compound & space group & method & g(EF) [per eV per atom] \\
\hline
YIn11Pt & C2/m & ML-r2SCAN meta-GGA & 0.422 \\